| compound | symmetry | system | method | remark | E_vac − E_VBM [eV] |
|---|---|---|---|---|---|
| Sr₃Mg₁₆CoO₂₀(0 0 1) surface | C2/m, #12 | from the bulk band edges | ML-r2SCAN | - | 3.46 |
| Zn(IO₃)₂·H₂O(1 1 0) surface | P2₁/c, #14 | from the bulk band edges | ML-HSE06 | - | 8.04 |
| strontium phosphide(2 1 0) surface | Pc, #7 | from the bulk band edges | ML-HSE06 | - | 3.29 |
| CdAg₂F₄(0 1 0) surface | Cmmm, #65 | from the bulk band edges | ML-r2SCAN | - | 6.41 |
| Li₆Co₂O₇(0 1 0) surface | P1̄, #2 | from the bulk band edges | ML-HSE06 | - | 5.87 |
| NdO(OK) | P2₁/m, #11 | (1 0 2̄) surface, from the bulk band edges | ML-r2SCAN | 4f levels left out | 3.85 |
| Ba(SCN)Cl·H₂O(0 2 1) surface | Pnma, #62 | from the bulk band edges | ML-HSE06 | - | 7.04 |
| Mn₂Cr₈TeO₅F₂₄(2 2 1) surface | P1̄, #2 | from the bulk band edges | ML-r2SCAN+U | - | 6.59 |
| Na₂CuO₂(PO₄) | C2/m, #12 | (2 0 1) surface, from the bulk band edges | ML-HSE06 | - | 7.74 |
| Sr₂Cu₂Ni₂Ge₅O₁₅(1 1 1) surface | P1, #1 | from the bulk band edges | ML-HSE06 | - | 5.38 |
| CrInTeO₆(112̄2) surface | P3̄1c, #163 | from the bulk band edges | ML-HSE06 | - | 7.87 |
| Mo(PbO₄)F(1 1 0) surface | C2/c, #15 | from the bulk band edges | ML-HSE06 | - | 7.95 |
| wurtzite-stannite Ag₂ZnSiS₄(1 1 0) surface | - | from the bulk band edges | ML-HSE06 | - | 6.10 |
| Na₂(OH)Br(0 1 1) surface | Fmmm, #69 | from the bulk band edges | ML-HSE06 | - | 6.74 |
| SrSn₂O₅(0 0 1) surface | P1̄, #2 | from the bulk band edges | ML-HSE06 | - | 7.39 |
| gadolinium indate(1 0 0) surface | Pnma, #62 | from the bulk band edges | ML-HSE06 | - | 6.92 |